Predictions of a model fitted to DFT for real and hypothetical materials.

ML-r²SCAN+rVV10 run on Pm-3m NiAl(110) on Fm-3m LaSb(100) (remark: this method failed a lab check) finished: work of separation = 1.46 J/m²
ML-r2SCAN meta-GGA run on Ta(Na) alloy at 800 K finished: free energy of segregation to grain boundaries = -1.00 eV
ML-r2SCAN meta-GGA run on amorphous Sb96Ta4 oxynitride with 18% N (remark: a learned potential made the glass) finished: estimated gap with tail states = 2.20 eV
ML-r2SCAN meta-GGA run on Na3Sc2(PO4)3 in Cc, Na and Sc on each other's sites, charge: 0 finished: energy to exchange two nearby atoms = 1.65 eV